Estimates from a network trained on simulations for materials that may not exist (not first-principles results)

According to ML-r²SCAN+U, Hg(HSeO4)2 [P21/c] has an E_f of -0.76 eV per atom.
At the ML-r²SCAN+U level, SrSn11O20 [P-1] shows an E_f of -1.89 eV per atom.
According to ML-r2SCAN meta-GGA, SrCu6P2 [P4/mmm] has an E_f of -0.33 eV per atom.
At the ML-r²SCAN+rVV10 level, CaY2HfSe6 [Cmcm] shows an E_f of -1.98 eV per atom.
According to ML-r²SCAN0, NaLaAs3O9·3H2O [P-1] has an E_f of -1.62 eV per atom.
At the ML-r2SCAN meta-GGA level, Ba3In2F12 [P4/mbm] shows an E_f of -3.55 eV per atom.
At the ML-r²SCAN+rVV10 level, K9Rb3Cu6As4P2 [Pbam] shows an E_f of -0.44 eV per atom.
According to ML-r2SCAN meta-GGA, Zr6TeAs6Se2 [Pmma] has an E_f of -1.21 eV per atom.
According to ML-r²SCAN+U, Sr2YMn2GaO7 [Ima2] has an E_f of -2.74 eV per atom.
According to ML-r2SCAN meta-GGA, Zr3TiNbBeB9 [P3m1] has an E_f of -0.96 eV per atom.
According to ML-r²SCAN+rVV10, La2BAl4 [P-4m2] has an E_f of -0.39 eV per atom.
According to ML-r2SCAN meta-GGA, Be4SiP4 [P-42m] has an E_f of -0.29 eV per atom.
According to ML-r²SCAN+U, RaWO3 [P4/mmm] has an E_f of -2.50 eV per atom.
At the ML-r2SCAN meta-GGA level, RbBaTaReO6 [F-43m] shows an E_f of -2.56 eV per atom.
At the ML-r²SCAN+rVV10 level, CaHfSc2Te6P2S2 [C2/m] shows an E_f of -1.13 eV per atom.
At the ML-r2SCAN meta-GGA level, SrCoF5 [C2/c] shows an E_f of -3.08 eV per atom.
According to ML-r2SCAN meta-GGA, RbTaO3 (rubidium tantalate) [R-3] has an E_f of -2.84 eV per atom.
At the ML-r²SCAN+rVV10 level, CaHfPt [P4/nmm] shows an E_f of -0.83 eV per atom.
According to ML-r2SCAN meta-GGA, Hf3CrSb6P [Fmm2] has an E_f of -0.44 eV per atom.
At the ML-r²SCAN+U level, Ba2UO4 [Pbam] shows an E_f of -3.28 eV per atom.
According to ML-r²SCAN+rVV10, C8H7NO4 [P21/c] has an E_f of -0.31 eV per atom.
At the ML-r2SCAN meta-GGA level, Ta2Ru3Sn2 [R3m] shows an E_f of -0.37 eV per atom.
At the ML-r²SCAN+U level, Hf2Mo2PdPbO12 [P-42m] shows an E_f of -2.34 eV per atom.
According to ML-r²SCAN+rVV10, W3MoTe6Se2 [P-6m2] has an E_f of -0.25 eV per atom.
At the ML-r²SCAN+rVV10 level, Mn3VAg2PSe9 [Cm] shows an E_f of -0.52 eV per atom.
At the ML-HSEsol level, Cd3Cr9S16 [P-4m2] shows an E_f of -0.98 eV per atom.
At the ML-r²SCANh level, AgHg2BSe4 [Pmn21] shows an E_f of -0.24 eV per atom.
According to ML-r2SCAN meta-GGA, AlRh2Pt [P4/mmm] has an E_f of -0.64 eV per atom.
At the ML-r²SCAN+rVV10 level, Hf5SIn2 [I4/mcm] shows an E_f of -0.54 eV per atom.
At the ML-r²SCAN+rVV10 level, SbAs3Te6 [P21/m] shows an E_f of -0.01 eV per atom.
At the ML-r2SCAN meta-GGA level, Sr3Fe3TaSn2O14 [P-1] shows an E_f of -2.40 eV per atom.
At the ML-r²SCAN+U level, NaU(SO4)2·H2O [P3221] shows an E_f of -2.01 eV per atom.